Rough figures, taken from calculations and perturbed at random

| Crystal | Case | Functional | Remark | Transition level above valence band (0/-1) [eV] |
|---|---|---|---|---|
| monoclinic HfO2 | Al on Hf's site next to Ca on Hf's site | approximate HSE06 | the host may rearrange around Al_Hf–Ca_Hf(0); the host may rearrange around Al_Hf–Ca_Hf(-1) | 0.65 |